Estimates, from a fitted model

For each compound: ML-estimated band gap [electronvolts]; ML-estimated highest phonon frequency [cm^-1]; ML-estimated bulk modulus [GPa]; ML-estimated hardness [gigapascals]
lead tin oxide Pb₁.₉Sn₁.₁O₄ (Pbam) 2.73 649 76 4.14
CsIn0.75Al0.25Sn2Se6 1.98 327 20 1.72
Cs2BaAs4O12 4.68 956 41 3.35
Pr0.1Sm1.9MnNiO6 1.58 646 170 10.5
Rb₄Ag₉(BiS₃)₄ 1.42 311 29 0.97
Ibca BiPSe4 1.28 448 28 1.19
I4/mcm KPb2Br5 3.47 155 16 0.312
Br₄I₂Rb₂Sn 1.88 206 12 0.65
Ba₀.₅Eu₀.₀₀₁Cl₁.₄₉₉I 2.53 267 16 0.60
ordered AlAs₀.₅P₀.₅ 2.17 435 80 6.8
silver cadmium aluminum telluride AgCdAlTe₃ (Cm) 1.78 319 43 1.51
Ba₂NaAg₈PS₉ 2.04 462 46 1.35
La2.88Y0.12Si6N11 4.19 1095 160 17.6
RbSiBi₀.₉₈As₀.₀₂S₄ 2.12 572 21 1.24
CsGaGe₃S₈ 3.17 473 25 2.60
Cs₂CdS₂O₆ 5.24 1024 33 2.21
calcium gadolinium gallium sulfide Ca₂GdGaS₅ 3.07 394 59 3.22
B0.75SnH6SC1.25 3.73 3069 11 1.45
Os(SiAs)₃ 1.24 467 120 9.8
La₄Ni(SbS₅)₂ 1.27 365 58 2.71
vanadium molybdenum oxide V₀.₈₈Mo₀.₁₂O₂ (P4₂/mnm) 0.61 812 200 10.9
titanium silver bromide Ti₆AgBr₁₃ 1.41 309 22 1.63
zinc cobalt oxide Zn₀.₈₆Co₀.₁₄O 3.24 595 140 5.2
indium cobalt tantalum oxide In₀.₈₂Co₀.₁₈TaO₄ 3.78 860 200 8.7
Na₂CaSnCS₆ 2.71 861 22 1.33
zinc magnesium aluminum sulfide Zn₀.₁₅Mg₀.₈₅Al₂S₄ 4.15 483 77 3.99
K₃As₅O₁₄ 4.13 988 63 3.82
Mg2CuS2Br2 1.80 417 36 1.59
HgSe₀.₃S₀.₇ 0.69 291 57 0.51
Sr₂PdBr₁.₈S₀.₂O₂ 1.39 577 51 3.21
Na₂ZnGe₂Se₀.₁₂S₅.₈₈ 2.98 450 28 2.18
NaAs₀.₉₆Sb₀.₀₄Se₂ 1.72 268 21 0.82